These calculated values have been blurred a little, so none is exact

Formula & Space group & System & Functional & Remark & Result \\
\hline
ZnTe & - & Ca_Zn-V_Zn pair in charge state -2, zinc-blende & approximate r2SCAN & - & migration barrier (in all three dimensions) 1.69 eV \\
wurtzite AlN & P63mc & 1NN complex of one C atom in place of a host N atom with a single Si atom replacing Al & approximate HSE06 & - & +1/0 level below the conduction band minimum 4.22 eV \\
β-Ga2O3 & - & nearest-neighbor pair of N at an O site and substitutional F on the O sublattice & approximate HSE06 & - & neutral binding energy 2.21 eV \\
W & - & Ru on W moving with a neighbouring V_W, bcc & approximate r2SCAN & - & long-range migration barrier (in all three dimensions) 1.9 eV \\
ZnSe & F-43m & N on the Se site paired with a Se vacancy [+1], zinc-blende & approximate r2SCAN & - & migration barrier (in all three dimensions) 2.74 eV \\
α-quartz SiO2 & P3221 & Ga substituting for Si paired with substitutional Ga on the Si sublattice & approximate HSE06 & - & transition level above valence band (-1/-2) 3.46 eV \\
monoclinic HfO2 & - & Al on Hf's site next to Ba on Hf's site & approximate HSE06 & the host may rearrange around Al_Hf–Ba_Hf(-1) & -1/-3 thermodynamic level below the CBM 3.42 eV \\
rutile TiO2 & P42/mnm & Al substituting for Ti next to a Nb_Ti substitution & approximate HSE06 & sensitive to the host's soft mode & ε(+1/0) − E_V 0.2 eV \\
β-Si3N4 & - & O on N's site next to O on N's site & approximate HSE06 & the host may rearrange around O_N–O_N(-2) & 0/-2 ionization level above the VBM 4.49 eV \\
wurtzite BeO & - & F on O's site & approximate HSE06 & some electrons of F_O(-3) may be the host's own & -1/-3 level, VBM-referenced 9.26 eV \\
monoclinic ZrO2 & - & substitutional Sc on the Zr site in the first coordination shell of Si at a site normally held by Zr & approximate HSE06 & some electrons of Sc_Zr–Si_Zr(-2) may be the host's own; some electrons of Sc_Zr–Si_Zr(-3) may be the host's own & position of the -2/-3 level above the VBM 5.28 eV \\
bulk 2H-MoS2 & - & substitutional Se on the S site in the first coordination shell of one O atom in place of a host S atom & approximate HSE06 & - & Fermi-level-dependent binding energy at the valence band's top 0.26 eV \\